Surrogate-model predictions

monoclinic HfO2 in P21/c, B on Hf's site next to F on O's site by ML-HSE06 (remark: shallow levels aren't counted) => ε(0/-1) referenced to the valence band edge 4.99 eV